README: all listed values are machine-learned estimates of what the stated method would give and should not be cited as calculations or measurements. Some random noise has been added.

Evaluating the E_b (positive if bound) for neutral defects for the (Va_F–P_F) defect complex in CaF2 (Fm-3m, #225) with surrogate HSE06 gives 3.0 eV.
We consider Br on O's site next to P on O's site in hexagonal La2O3 (P-3m1), for which the surrogate HSE06 binding energy (positive if they attract) (between neutral defects) is 2.4 eV.
What does surrogate r²SCAN give for the segregation energy (minimum dopant energy over interface sites minus its energy within the semiconductor) of substitutional S on the Si site at the Er$_3$Si$_5$/Si(110) interface (remark: an idealized interface)? about -4.4 eV.
Within surrogate r²SCAN+rVV10, the relaxed work of separation (cost per unit area of detaching the film, with the impurity on the more favourable face) for W(110) in contact with WC-terminated W$_2$C(110) (ζ-Fe2N structure) across an interface containing 1.1e15 atoms/cm² of F (remark: this method has passed no lab check, and failed one on pairs that react) comes to 1.3 J m⁻².
Note on interstitial Cr next to interstitial Mo in BN (F-43m): binding energy for neutral defects (isolated defects minus complex) with surrogate HSE06 is about 4.04 eV.
Going by surrogate r²SCAN, the segregation energy (minimum dopant energy over interface sites minus its energy within the semiconductor) for the Zn interstitial at the interface of Ge(111) with an overlayer of Be (hcp) (remark: an idealized interface) should be -1.2 eV.
Note on the zirconium–chlorine complex (Zr(Ti)–Cl(O)) in rutile (titanium dioxide): pairing energy (neutral pair from neutral constituents, energy released on pairing) with surrogate HSE06 is about 1.2 eV.
The surrogate HSE06 functional places the pair binding energy for neutral defects (positive if bound) for Ag replacing Sc adjacent to an interstitial Ta atom in cubic Sc$_{2}$O$_{3}$ at 7.45 eV.
In this work, the association energy (energy cost of separating the pair) for neutral pair from neutral constituents for a vacancy of Si next to interstitial Al in zinc-blende SiGe (F-43m, an ordered alloy) at the surrogate HSE06 level is 4.6 eV.
For the relaxed film-substrate work of separation of the Ga(010)/TaB(111) (CrB structure) junction incorporating an amount of Cr equivalent to 1.25 ML (remark: this method has passed no lab check, and failed one on pairs that react), surrogate r²SCAN+rVV10 yields 4.2 J m⁻².
Result for the (Li_La + C_i) complex in A-lanthanum(III) oxide, surrogate HSE06 level, binding energy (positive if they attract) (between neutral defects): 2.6 eV.
For the Na–Sc complex (Na$_\text{Si}$–Sc$_\text{Si}$) in 4H-silicon carbide, the binding energy (positive if they attract) (between neutral defects) at the surrogate HSE06 level of theory is -0.4 eV.
In the case of B substituting for Ge at the interface between Rh and Ge(001) (remark: an idealized interface), the segregation energy (negative when the best interface site is more stable than a site inside the semiconductor) from surrogate r²SCAN is -0.44 eV.
